# Output of a DFT surrogate for possibly hypothetical materials (not simulated directly)

Calculations on the IrNb/amorphous Al2O3 interface with ML-r2SCAN (remark: a learned potential made the glass; this method failed a lab check) yield a Φm,eff of 4.07 eV.
With ML-r²SCAN+rVV10, we obtain for Cu2 Si1 Te4 [I-42m, no. 121] a formation energy per atom of -0.04 eV per atom.